Machine-learning estimates, not calculations

Zr$_{2}$Si(001) grown on TiB(001)
functional: ML-r2SCAN+rVV10
work of separation W$_{sep}$: 4.98 J/m²

Fm-3m YSe(100) on P42/mnm IrO2(100)
functional: ML-r2SCAN+rVV10
work of separation W$_{sep}$: 3.42 J/m²

HfRu(100) grown on BaBr$_{2}$(101)
functional: ML-r2SCAN+rVV10
remark: this method failed a lab check: work of separation
work of separation W$_{sep}$: 0.85 J/m²

rhombohedral perovskite-type LaAlO$_{3}$(11−20) with a Ga(010) overlayer
functional: ML-r2SCAN+rVV10
remark: this method failed a lab check: a work of adhesion's change between two substrates
work of separation W$_{sep}$: 1.02 J/m²

Pd$_{2}$B(101) grown on Zr$_{3}$AlN(001)
functional: ML-r2SCAN+rVV10
work of separation W$_{sep}$: 3.59 J/m²

Zr$_{3}$AlN(010) grown on NaF(100)
functional: ML-r2SCAN+rVV10
remark: this method failed a lab check: work of separation
work of separation W$_{sep}$: 0.8 J/m²

P63/m Nb3S4(10-10) on Pm-3m TmIn3(110)
functional: ML-r2SCAN+rVV10
work of separation W$_{sep}$: 1.82 J/m²

sinoite-type Si$_{2}$N$_{2}$O(110) with an Ag(111) overlayer
functional: ML-r2SCAN+rVV10
remark: this method failed its lab check
work of separation W$_{sep}$: 1.17 J/m²